These calculated values have been blurred a little, so none is exact.

System: C on O's site next to Zn on Al's site in alpha-Al2O3 (R-3c) (remark: C_O–Zn_Al(+5) may not be converged; C_O–Zn_Al(+3) has rearranged away from the named sites; the host may rearrange around C_O–Zn_Al(+5)); functional: approximate r2SCAN meta-GGA; (+3/+5) CTL above the VBM: about 0.51 eV.
Property: change in electron Schottky barrier height; system: the phosphorus interstitial at site 2 (3 Ti and 5 Si neighbours) in an amorphous Ti0.50Si0.50 contact layer on silicon (sample 23); approximate r²SCAN (Ansatz, on VASP's structure, k points: 4) value: 0.01 eV.
Using approximate r2SCAN meta-GGA, we find that the Gibbs free energy of grain boundary segregation for Cd in W at 550 K is -1.5 eV.
We report the approximate HSE06 hybrid DFT binding energy of the complex (energy cost of separating the pair) for neutral defects for Fe at the Ga position next to B at the Ga position in wurtzite GaN as about 0.1 eV.
Note on the H interstitial next to Si at the Al position in rhombohedral perovskite LaAlO3 (remark: Si_Al–H_i(+2) is lower with its parts further apart): (0/+2) CTL below the CBM with approximate HSE06 hybrid DFT is about 1.36 eV.
For Zn migration by the interstitial mechanism in ZrO2 (P21/c, monoclinic, charge 0), approximate r2SCAN meta-GGA gives the upper bound on the 3D migration barrier as about 2.73 eV.
For reference, the approximate r²SCAN+rVV10 with HSE06 band edges valence band offset (InAs relative to LaCrO3) for the F-43m InAs(110)/Pnma LaCrO3(001) heterojunction is about 1.68 eV.
Method: approximate LDA (Quantum ESPRESSO, on a learned potential's structure); property: GB segregation energy E_seg per defect; structure: Cu Σ11(113) GB + S_Cu (loose site, 3× cell); value: about -0.1 eV.
In approximate r2SCAN meta-GGA, the lowest calculated energy vs. the NN pair (charge -4, separation 3.84 Å) associated with C on O's site next to Mg on Hf's site in monoclinic HfO2 (P21/c) is about -0.83 eV.
The short answer is that the approximate HSE06 hybrid DFT energy for As-site substitution in the Al0.25Ga0.75As interior with respect to the main interfacial site for interfacial As-site Te in the Al0.25Ga0.75As/GaAs(001) heterostructure (1.56×10¹⁴ atoms/cm²) is about 0.01 eV.
This section concerns C on O's site next to Ti on Ga's site in β-Ga2O3 (C2/m), whose (+1/+3) CTL above the VBM in approximate HSE06 hybrid DFT is about 2.06 eV.
The approximate r2SCAN meta-GGA (−2/−1) CTL above the VBM for a missing W atom next to Nb at the W position in 2H-WSe2 is about 0.3 eV.
The conduction band offset (ZnTe relative to Hg0.375Zn0.625S0.125Te0.875) that approximate HSE06+SOC assigns to the interface of Hg0.375Zn0.625S0.125Te0.875 with ZnTe on GaSb(110) is 0.75 eV.
The n-type Schottky barrier obtained with approximate r²SCAN+rVV10 with HSE06 band edges for Pa-3 PdAs2(111) on top of P-3m1 SrZn2As2(0001) (remark: this method failed a lab check: a barrier's change between two metals on one substrate) is 1.0 eV.
Property: binding energy of the complex (energy cost of separating the pair) for neutral defects; system: O on Se's site next to interstitial H in 2H-WSe2 (P63/mmc); approximate HSE06 hybrid DFT value: 0.39 eV.
In the approximate r2SCAN meta-GGA description of Cu migration by the interstitial mechanism in BAs (F-43m, zinc-blende, charge +1), the 3D migration barrier is 1.1 eV.
Modelling the Bi–GaP(001) interface (remark: this method failed a lab check: a barrier's change between two contacts on one III–V crystal; this method failed a lab check: a barrier's change between two nitrides or other such compounds on Si or Ge) with approximate r²SCAN with HSE06 band edges, one finds that the p-type Schottky barrier is about 1.06 eV.
The GB segregation energy E_seg per defect that approximate r²SCAN (VASP, on a learned potential's structure, cutoff ev: 450, mesh ang: 32) assigns to a Σ5(310) boundary in Cu with O segregated interstitially at positions 1, 2 and 3 is -1.04 eV.
